ThSi16Se15S16 (space group P1) / ML-vdW-DF3-opt2 / formation energy per atom -0.55 eV/atom
Zr₁₀Al₃P₃ (space group Fmm2) / ML-r²SCAN / formation energy per atom -0.87 eV/atom
Pd₂PtCu₄ (space group Immm) / ML-r²SCAN / formation energy per atom -0.10 eV/atom
LaRhPdGeAs (space group P4/nmm) / ML-r²SCAN / formation energy per atom -1.01 eV/atom
Pb₂Zr₃S₈ (space group C2/m) / ML-HSE / formation energy per atom -1.36 eV/atom
ZnAl₂SiAs₄ (space group I-42m) / ML-optB86b-vdW / formation energy per atom -0.34 eV/atom
Ti3MnCo2CuPt (space group Amm2) / ML-r²SCAN / formation energy per atom -0.40 eV/atom
BaPt₂In₃ (space group C2/m) / ML-r²SCAN / formation energy per atom -0.72 eV/atom